Compound & Functional & Remark & Valence band discontinuity ΔE$_v$ (positive if higher in In$_{0.5}$Al$_{0.5}$As) [eV] \\
\hline
In$_x$Al$_{1-x}$As (x = 0.5)/InP, (110) orientation, at the in-plane lattice constant of GaSb & ML-HSE06 + spin-orbit coupling & this method failed a lab check & 0.15 \\